NaNbO₃/LaScO₃ heterojunction grown on KTaO₃(001); an ML model of a dielectric-dependent hybrid with spin–orbit coupling (remark: this method failed a lab check); valence band discontinuity ΔEv (positive if higher in the first layer) 0.08 eV
Co₄InO₄ [No. 121], (112) facet; an ML model of the study of adsorption in HSE06+D4 (starting from r2SCAN's structures); CO adsorption energy (HSE06+D4) -1.32 eV
ordered Ga₀.₅Al₀.₅As [No. 115], substitutional silicon on the gallium site (SiGa); ML-r2SCAN with HSE06 band edges (remark: further charges may be stable); donor level (0/+1) above Ev 1.81 eV
amorphous gallium tin oxide (Ga₀.₈₈Sn₀.₁₂O₁.₅₆); ML-r2SCAN+rVV10 (remark: a learned potential made the glass); ρ 5.50 g/cm³